{"compound": "Ge1 Pt8", "space_group": "I4/mmm, tetragonal", "system": "(411) facet", "method": "ML-r2SCAN", "specific surface energy [J/m2]": 1.61}
{"compound": "Pt3 Ta1", "space_group": "Pm3̄m, cubic", "system": "(111) facet", "method": "ML-r2SCAN", "specific surface energy [J/m2]": 1.44}
{"compound": "a-Si₀.₆₇Mg₀.₂₅Sr₀.₀₈O₁.₆₇", "method": "ML-r2SCAN", "remark": "a learned potential made the glass", "predicted gap with tail states [eV]": 4.39}
{"compound": "Y2Th4SnSe12", "space_group": "P-31m", "method": "ML-r²SCAN+rVV10", "E_form [eV atom⁻¹]": -1.80}
{"compound": "amorphous Ti₄₂W₂₇Zr₃₁ alloy", "method": "ML-r2SCAN", "remark": "a learned potential made the glass", "ΔE_form [eV atom⁻¹]": 0.19}
{"compound": "Ga4 O7 Sr1", "space_group": "P6₃/m, hexagonal", "method": "ML-r2SCAN", "average linear thermal expansion coefficient at 300 K [×10⁻⁶ K⁻¹]": 6.0}
{"compound": "F4 Na1 Sm1", "space_group": "P1, triclinic", "method": "ML-r2SCAN", "remark": "without LO-TO splitting", "ω_max(Γ) [cm-1]": 446}
{"compound": "Li2Mo2O7", "space_group": "P-1", "system": "interstitial O", "method": "ML-r²SCAN with HSE06 band edges", "remark": "further charges may be stable", "transition level ε(0/+1) measured from the VBM [eV]": 1.83}
{"compound": "junction between In₀.₁₂₅Al₀.₆₂₅Ga₀.₂₅N and In₀.₂₅Al₀.₅₆₂₅Ga₀.₁₈₇₅N, strained to ZnO (0001)", "method": "ML-HSE06+SOC", "remark": "this method failed a lab check", "conduction band offset E_c(In₀.₂₅Al₀.₅₆₂₅Ga₀.₁₈₇₅N) − E_c(In₀.₁₂₅Al₀.₆₂₅Ga₀.₂₅N) [eV]": -0.37}
{"compound": "junction between InP and InAlSb (50% In), strained to InP (001)", "method": "ML-HSE06+SOC", "remark": "this method failed a lab check", "valence band offset E_v(InP) − E_v(In₀.₅Al₀.₅Sb) [eV]": -1.23}
{"compound": "a-SiO₂/a-HfO₂ (oxide layer: 75% Ti + 25% V)", "method": "ML-r2SCAN", "remark": "a learned potential made the glass; this method failed a lab check; the HfO2 is largely crystalline", "gate threshold voltage shift [V]": -0.172}
{"compound": "KCl(100) (Fm3̄m) on a Ba₂TiO₄(101̄) (P2₁/c) substrate", "method": "ML-r²SCAN+rVV10", "remark": "this method failed a lab check", "separation work [J/m2]": 0.49}
{"compound": "Mn1 O6 Ru1 Sn1", "space_group": "P4₂nm, tetragonal", "method": "ML-r²SCAN+U", "electron effective mass m* [m_0]": 2.36}
{"compound": "Pb2 S1", "space_group": "Cmcm, orthorhombic", "method": "ML-r²SCAN+rVV10", "bulk elastic modulus [GPa]": 36.5}
{"compound": "Ga on 3C-SiC(001)", "method": "ML-r²SCAN with HSE06 band edges", "remark": "this method failed a lab check", "n-type Schottky barrier height [eV]": 0.48}
{"compound": "La3 Mn4 Si4 Y1", "space_group": "P4mm, tetragonal", "method": "ML-r2SCAN", "bulk elastic modulus [GPa]": 66}
{"compound": "LiAlO2", "space_group": "R-3m", "method": "ML-HSE06", "predicted VBM–CBM gap [eV]": 8.54}
{"compound": "Al7Co4Re3", "space_group": "Pmm2", "method": "ML-r2SCAN", "predicted VBM–CBM gap [eV]": 0.00}
{"compound": "ZnHg2Ge8", "space_group": "P4/mmm", "method": "ML-r2SCAN", "bulk elastic modulus [GPa]": 59}
{"compound": "Rh3 Ti1 Zr2", "space_group": "Immm, orthorhombic", "method": "ML-LDA", "bulk elastic modulus [GPa]": 199}
{"compound": "P1 Sn2 Zr6", "space_group": "P6̄2m, hexagonal", "method": "ML-r2SCAN", "modulus of rigidity (G) [GPa]": 62}
{"compound": "Br2 Gd1 O2 Y1", "space_group": "P4mm, tetragonal", "method": "ML-r²SCAN+rVV10", "E_form [eV atom⁻¹]": -3.25}
{"compound": "As1 Cs4 K2 Sb1", "space_group": "P6̄m2, hexagonal", "method": "ML-r2SCAN", "bulk elastic modulus [GPa]": 11.3}
{"compound": "Fe3 Rh1", "space_group": "P4/mmm, tetragonal", "method": "ML-r2SCAN", "remark": "without LO-TO splitting", "ω_max(Γ) [cm-1]": 295}